Estimates for ideal, clean interfaces

Q: What does surrogate r2SCAN+rVV10 give for bcc W (100) covered by B20 PdGa (100)?
A: The separation work is 4.02 J/m^2.

Task: estimate the surrogate r2SCAN+rVV10 result for orthorhombic Pd7Se4 (010) covered by hexagonal LaGa2 (10-12).
Answer: separation work 2.76 J/m^2

Task: estimate the surrogate r2SCAN+rVV10 result for monoclinic MoO2 (010) covered by fluorite-type PrH2 (110).
Answer: separation work 2.24 J/m^2

Task: estimate the surrogate r2SCAN+rVV10 result for P63/mmc Tl(10-11) on Fm-3m Cu(111).
Answer: separation work 1.77 J/m^2

Q: What does surrogate r2SCAN+rVV10 give for orthorhombic Ir2Si (100) covered by monoclinic Ni3Sn4 (100)?
A: The separation work is 3.87 J/m^2.

Task: estimate the surrogate r2SCAN+rVV10 result for cubic TmMg (110) covered by cubic HfRu (110).
Answer: separation work 3.27 J/m^2

Task: estimate the surrogate r2SCAN+rVV10 result for L12 ScRh3 (100) covered by hexagonal Co (0001).
Answer: separation work 4.15 J/m^2

Q: What does surrogate r2SCAN+rVV10 give for a Sc (0001) coating on RhSi (110) (remark: this method has passed no lab check, and failed one on pairs that react)?
A: The ideal work of separation (W_sep) is 3.72 J/m^2.

Task: estimate the surrogate r2SCAN+rVV10 result for orthorhombic CaSO4 (100) covered by orthorhombic ScSi (010) (remark: this method failed a lab check: work of separation).
Answer: separation work 0.66 J/m^2

Q: What does surrogate r2SCAN+rVV10 give for fcc Pt (111) covered by hexagonal Nb5N6 (0001)?
A: The separation work is 3.65 J/m^2.

Q: What does surrogate r2SCAN+rVV10 give for tetragonal CuAl2 (110) covered by fcc Rh (100)?
A: The separation work is 5.19 J/m^2.

Q: What does surrogate r2SCAN+rVV10 give for P63/mcm Ti5Si3(10-10) on Fm-3m PbF2(110) (remark: this method failed a lab check: work of separation)?
A: The separation work is 2.19 J/m^2.

Task: estimate the surrogate r2SCAN+rVV10 result for cubic LaSn3 (100) covered by tetragonal Ti5Si4 (101).
Answer: separation work 2.36 J/m^2

Q: What does surrogate r2SCAN+rVV10 give for I41/amd TbPO4(110) on P-3m1 MgAl2C2(0001)?
A: The separation work is 1.3 J/m^2.

Q: What does surrogate r2SCAN+rVV10 give for cubic CoSi2 (110) covered by B2 PrMg (111)?
A: The separation work is 3.14 J/m^2.

Q: What does surrogate r2SCAN+rVV10 give for M'-GdTaO4 (010) covered by cubic AlAs (111)B?
A: The separation work is 0.9 J/m^2.

Q: What does surrogate r2SCAN+rVV10 give for chalcopyrite AgGaTe2 (110) covered by CsCl-type NdZn (100) (remark: this method failed a lab check: work of separation)?
A: The separation work is 1.92 J/m^2.

Task: estimate the surrogate r2SCAN+rVV10 result for cubic Ir (111) covered by cubic ScPd3 (111).
Answer: separation work 4.52 J/m^2

Task: estimate the surrogate r2SCAN+rVV10 result for Pm-3m CoGa(110) on I4122 CdAs2(100) (remark: this method failed a lab check: work of separation).
Answer: separation work 1.54 J/m^2

Q: What does surrogate r2SCAN+rVV10 give for orthorhombic ZrGeTe4 (010) covered by AlB2-type YSi2 (10-11) (remark: this method failed a lab check: work of separation)?
A: The separation work is 0.53 J/m^2.

Task: estimate the surrogate r2SCAN+rVV10 result for hexagonal BeO (11-20) covered by orthorhombic Te2SO7 (010).
Answer: separation work 0.31 J/m^2

Task: estimate the surrogate r2SCAN+rVV10 result for cubic Y2Ti2O7 (100) covered by cubic YZn (100) (remark: this method failed a lab check: work of separation).
Answer: separation work 2.07 J/m^2

Task: estimate the surrogate r2SCAN+rVV10 result for cubic TiIr3 (110) covered by hexagonal Ta2GaC (0001).
Answer: separation work 6.41 J/m^2

Task: estimate the surrogate r2SCAN+rVV10 result for monoclinic CoGe (110) covered by body-centered tetragonal In (101).
Answer: separation work 2.4 J/m^2

Q: What does surrogate r2SCAN+rVV10 give for hexagonal TaS2 (0001) covered by MAX-phase V2GaC (0001)?
A: The separation work is 3.26 J/m^2.

Task: estimate the surrogate r2SCAN+rVV10 result for Pbam Ru5Si3(100) on P42/mnm IrO2(100).
Answer: separation work 3.39 J/m^2

Task: estimate the surrogate r2SCAN+rVV10 result for Rh(001) on MoN(0001) (δ-MoN structure) (remark: this method has passed no lab check, and failed one on pairs that react).
Answer: ideal work of separation (W_sep) 3.88 J/m^2

Task: estimate the surrogate r2SCAN+rVV10 result for Hf(0001) on B-ended ScB2(0001) (aluminium diboride structure) (remark: this method has passed no lab check, and failed one on pairs that react).
Answer: ideal work of separation (W_sep) 7.79 J/m^2

Q: What does surrogate r2SCAN+rVV10 give for hexagonal SrCuAs (10-12) covered by cubic BaF2 (111)?
A: The separation work is 0.63 J/m^2.

Task: estimate the surrogate r2SCAN+rVV10 result for cubic YB6 (110) covered by orthorhombic CaAg (001).
Answer: separation work 2.56 J/m^2

Q: What does surrogate r2SCAN+rVV10 give for monoclinic ScNbO4 (010) covered by orthorhombic V6Si5 (010) (remark: this method failed a lab check: work of separation)?
A: The separation work is 1.49 J/m^2.

Task: estimate the surrogate r2SCAN+rVV10 result for orthorhombic Sr2Ta2O7 (010) covered by cubic Pd3Sn (111) (remark: this method failed a lab check: work of separation).
Answer: separation work 0.63 J/m^2